At the ML-DFT (LDA) level, Li7PtO6 (R3) shows a rigidity modulus of 54 GPa.
At the ML-r²SCAN+rVV10 level, a film of cobalt disilicide (110) on niobium phosphide (103) (remark: this method failed a lab check) shows an ideal work of separation of 2.60 J/m².
According to ML-r²SCAN+D3, a-Se63Ge19Ga18 (remark: a learned potential made the glass) has a formation energy per atom of -0.36 eV atom⁻¹.
According to ML-DD-RSH-CAM, a Li(i) center in molybdenum(VI) oxide (MoO3) (Pnma) (remark: further charges may be stable) has a (+/0) CTL above the VBM of 3.72 eV.
At the ML-DFT (r2SCAN) level, the (11-20) surface of CdTiO3 (R3c) shows a surface energy γ of 1.21 J/m².
At the ML-HSE06 + spin-orbit coupling level, ZnTe/Zn0.1875Cd0.8125Se0.375Te0.625 on InP(110) (remark: this method failed a lab check) shows a conduction-band edge of the second layer above that of the first layer of -0.98 eV.
At the ML-r²SCAN+U level, YVO3 (Pnma) (remark: without LO-TO splitting) shows a top zone-centre optical mode of 668 1/cm.
According to ML-DFT (r2SCAN), Ca4GeP4 (P42/nmc) has a rigidity modulus of 33.8 GPa.